1. rhombohedral Ba6SrTi(BiO3)6 [R-3], La dopant on a Ba site: ML-HSE06 (remark: further charges may be stable) (+/0) defect level above the top of the valence band 3.1 eV
2. monoclinic Mg3ZrO5 [C2/m], Mg-on-Zr antisite, at the allowed chemical potentials that minimize its formation energy: ML-r2SCAN with HSE06 band edges (remark: further charges may be stable) energy of defect formation with the Fermi level at the gap centre 0.2 eV
3. (0001)-oriented trigonal La3MgB3S surface [P3m1]: ML-r2SCAN surface energy σ 0.7 J/m2
4. amorphous Sr88Mn12 oxynitride with 43% N: ML-r2SCAN+rVV10 (remark: a learned potential made the glass) Young's modulus of elasticity 49 GPa
5. interface between Ir3Zr and a-Al2O3, interfacial oxygen 2 nm⁻²: ML-r2SCAN (remark: a learned potential made the glass; this method failed a lab check) effective gate work function φm,eff 4.6 eV
6. rhombohedral Ni3Zr4 [R-3m]: ML-r2SCAN estimated Eg 0.0 eV
7. interface between Ti3Sr and a-Al2O3: ML-r2SCAN (remark: a learned potential made the glass; this method failed a lab check) effective gate work function φm,eff 3.2 eV
8. titanium diselenide/single-layer zirconium triselenide junction: ML-r2SCAN+rVV10 with HSE06 band edges (remark: this method failed a lab check) n-type SBH 0.8 eV
9. magnesium fluoride (110)/copper indium sulfide (110) stack: ML-r2SCAN+rVV10 (remark: this method failed a lab check) W_sep 0.5 J/m2
10. orthorhombic LaRhPd [Imma]: ML-r2SCAN ΔHf -0.7 eV per atom
11. InSe bilayer: ML-r2SCAN+rVV10 (remark: this method failed a lab check) work of separation W_sep 0.24 J/m2
12. amorphous As11Ge7Si6Se76: ML-r2SCAN+D3 (remark: a learned potential made the glass) E_form -0.1 eV per atom
13. orthorhombic Re3Ni2Ir [Pmma]: ML-r2SCAN estimated Eg 0.0 eV
14. monoclinic K2TlNpTe4 [P2/m]: ML-r2SCAN+rVV10 bulk modulus K 26 GPa
15. junction between zinc and Si0.8125Ge0.1875 grown on GaAs(110): ML-HSE06 with spin–orbit coupling (remark: this method failed a lab check) valence band lineup (Zn measured from Si0.8125Ge0.1875) -0.3 eV
16. orthorhombic KCuHfSe3 [Cmcm]: ML-HSE06 ΔHf -1.3 eV per atom
17. LiBaPd6B [F-43m], (110) surface: ML-PBEsol surface energy σ 1.3 J/m2
18. hexagonal CaPd3B2 [P6/mmm]: ML-r2SCAN bulk modulus K 158 GPa
19. (0001)-oriented hexagonal Y2Te3 surface [P63/m], from the bulk band edges: ML-r2SCAN+rVV10 E_vac − E_VBM 5.0 eV
20. triclinic KH3As4O12 [P1]: ML-r2SCAN valence-band hole effective mass 16 m_e
21. orthorhombic SmPdGa [Pnma]: ML-r2SCAN (remark: 4f levels left out) estimated Eg 0.0 eV
22. triclinic LiPd(IO3)4 [P1]: ML-DD-r2SCANH with spin-orbit coupling estimated Eg 3.3 eV
23. orthorhombic CaEu2Ag2 [Cmmm]: ML-r2SCAN estimated Eg 0.0 eV
24. orthorhombic CsKV6O16 [Cmcm], vanadium vacancy: ML-HSE06 (remark: further charges may be stable) (0/−) defect level above the top of the valence band 1.8 eV
25. YGa2/InGaP2(110): ML-r2SCAN specific interface energy γi 0.2 J/m2
26. orthorhombic NaMn3As4P12 [Immm]: ML-r2SCAN+U shear modulus 38 GPa
27. junction between β-AlIn0.5Ga0.5O3 and β-Al0.5Ga1.5O3 grown on β-Ga2O3(001): an ML model of a dielectric-dependent hybrid with spin–orbit coupling (remark: this method failed a lab check) conduction band lineup (β-Al0.5Ga1.5O3 measured from β-AlIn0.5Ga0.5O3) 0.2 eV
28. triclinic Ba3Co2WO9 [P1]: ML-r2SCAN+U (remark: without LO-TO splitting) highest Γ-point phonon frequency 804 1/cm
29. NbGe2 on ZnO(000-1): ML-r2SCAN specific interface energy γi 1.1 J/m2
30. orthorhombic TaPtGe [Pnma]: ML-r2SCAN estimated Eg 0.0 eV
31. junction between germanium and Cd0.3125Mg0.6875S grown on Cd0.3125Mg0.6875S(001): ML-HSE06 with spin–orbit coupling (remark: this method failed a lab check) conduction band lineup (Cd0.3125Mg0.6875S measured from Ge) 0.2 eV
32. indium phosphide (110)/NbBO4(110) interface: ML-r2SCAN+rVV10 with HSE06 band edges valence band lineup (InP measured from NbBO4) 3.0 eV